Estimates, from a fitted model

Columns: ML-estimated tensile modulus [GPa]; ML-estimated volume per atom [Å³]
ZrSmSi: 120 23
Ta0.04Hf0.96C0.967: 450 12.7
Zr₂.₂₄Ni₂Sn₀.₇₆: 170 17.3
Ag2S0.79Se0.21 [P21/c]: 35 19.2
Na₂O₃: 49 12.9
Hg₃V₅Ti₂BO₂₁: 90 13.3
SmB₂C₂: 250 10.6
YMg₂.₈Ge₀.₂: 66 25
Hf₀.₁Ti₀.₉: 120 18.1
AgInH₄N₄: 46 10.6
Sc₀.₂S₀.₈: 45 21
Pb₃Ga₄Te₆S₆: 41 28
H₆SBr₂O₅: 17 13.2
Zn₂.₄Ca₀.₆RhN₀.₇₅: 140 14.7
YBe₁₃: 270 9.5
Fe₂Se₃: 47 18.2
ZrPt₀.₄B₁.₆: 360 11.9
TmCo2O5: 210 10.6
Pd₅Sn: 140 15.4
Ba₃Ti₂S₇: 62 25
Y₅Si₂.₅₈Ge₀.₄₂: 130 24
Er₀.₆₆₇Yb₀.₆₆₇Lu₀.₅₀₀₃Ho₀.₁₆₆₈Si₂O₇: 190 12.6
FePdCaO: 110 14.9
B₃NbO₇: 140 11.2
Sn₄TaMn: 130 20
PbNb₂C: 180 16.1
Ti3Si0.58Ge0.42C2 [P63/mmc]: 320 12.1
TiRu₀.₀₄Co₀.₉₆Sb: 190 16.9
Ti₀.₆Zr₀.₄B₁.₉₇ [P6/mmm, #191]: 551 9.2
Ba₀.₄₂Ni₄Sb₉.₆Sn₂.₄: 100 23
CuIr₄Zr₉: 100 19.4
Ti₀.₆W₀.₄C: 521 10.2